Properties predicted by machine learning (not first-principles results).

We ran ML-r²SCAN+rVV10 on a-In–Ge–Se (14 at.% In, 36 at.% Ge and 50 at.% Se) (remark: a learned potential made the glass) and found that its formation energy is -0.23 eV/atom.
We ran ML-r²SCAN+rVV10 on a-Lu–As–Se–S (42 at.% Lu, 17 at.% As, 17 at.% Se and 24 at.% S) (remark: a learned potential made the glass) and found that its formation energy is -1.68 eV/atom.
We ran ML-r²SCAN+rVV10 on amorphous Ti75C25 at 2.487 g/cm³ (remark: a learned potential made the glass) and found that its formation energy is -0.17 eV/atom.
We ran ML-r²SCAN+rVV10 on amorphous Ga34P12Se54 (remark: a learned potential made the glass) and found that its formation energy is -0.50 eV/atom.
We ran ML-r²SCAN+rVV10 on amorphous Zn70Sn22Al8 oxide (remark: a learned potential made the glass) and found that its formation energy is -1.76 eV/atom.
When a-Hf₀.₄₄La₀.₃₁Zr₀.₁₈Y₀.₀₇Ox is calculated with ML-r²SCAN+rVV10 (remark: a learned potential made the glass), the formation energy is -3.76 eV/atom.
When amorphous Ge60Sb10Se20S10 is calculated with ML-r²SCAN+rVV10 (remark: a learned potential made the glass), the formation energy is 0.01 eV/atom.
When amorphous Sr55Hf38Bi7 oxide is calculated with ML-r²SCAN+rVV10 (remark: a learned potential made the glass), the formation energy is -3.30 eV/atom.
When a-SiAlTaOx (Si:Al:Ta = 81:16:3) is calculated with ML-r²SCAN+rVV10 (remark: a learned potential made the glass), the formation energy is -2.99 eV/atom.
We ran ML-r²SCAN on Fe–Y–B metallic glass (66 at.% Fe, 22 at.% Y and 12 at.% B) (remark: a learned potential made the glass) and found that its formation energy is 0.08 eV/atom.
We ran ML-r²SCAN+rVV10 on amorphous yttrium magnesium lanthanum oxynitride (Y₀.₈₅Mg₀.₁₁La₀.₀₄O₁.₁₀₅N₀.₂₂₆) (remark: a learned potential made the glass) and found that its formation energy is -3.30 eV/atom.
When a-ZnGaWOx (Zn:Ga:W = 82:11:7) is calculated with ML-r²SCAN+rVV10 (remark: a learned potential made the glass), the formation energy is -1.70 eV/atom.
We ran ML-r²SCAN+rVV10 on a-Hf–Si–Se–S (6 at.% Hf, 48 at.% Si, 42 at.% Se and 4 at.% S) (remark: a learned potential made the glass) and found that its formation energy is -0.32 eV/atom.
When a-Ti₀.₅Mg₀.₃₂Hf₀.₁₈Ox is calculated with ML-r²SCAN+rVV10 (remark: a learned potential made the glass), the formation energy is -3.32 eV/atom.
We ran ML-r²SCAN+rVV10 on amorphous Ir81Ca19 oxide (remark: a learned potential made the glass) and found that its formation energy is -1.53 eV/atom.
When amorphous In23Sb24Te32S21 is calculated with ML-r²SCAN+rVV10 (remark: a learned potential made the glass), the formation energy is -0.25 eV/atom.
When a-SiBYOx (Si:B:Y = 78:11:11) is calculated with ML-r²SCAN+rVV10 (remark: a learned potential made the glass), the formation energy is -3.01 eV/atom.
We ran ML-r²SCAN+rVV10 on amorphous Si74H18Co8 at 2.355 g/cm³ (remark: a learned potential made the glass) and found that its formation energy is 0.17 eV/atom.
When amorphous Zn60Si40 oxide is calculated with ML-r²SCAN+rVV10 (remark: a learned potential made the glass), the formation energy is -2.26 eV/atom.
We ran ML-r²SCAN+rVV10 on amorphous B70Al30 oxynitride with 17% N (remark: a learned potential made the glass) and found that its formation energy is -2.39 eV/atom.
When a-Hf₀.₄₇Ti₀.₃₇Ta₀.₁₆Ox is calculated with ML-r²SCAN+rVV10 (remark: a learned potential made the glass), the formation energy is -3.45 eV/atom.
We ran ML-r²SCAN+rVV10 on amorphous Zn27Ca73 (remark: a learned potential made the glass) and found that its formation energy is -0.03 eV/atom.
We ran ML-r²SCAN+rVV10 on a-Ge–Si–Se (16 at.% Ge, 19 at.% Si and 65 at.% Se) (remark: a learned potential made the glass) and found that its formation energy is -0.31 eV/atom.
We ran ML-r²SCAN+rVV10 on amorphous Ba67Pb33 oxide (remark: a learned potential made the glass) and found that its formation energy is -2.24 eV/atom.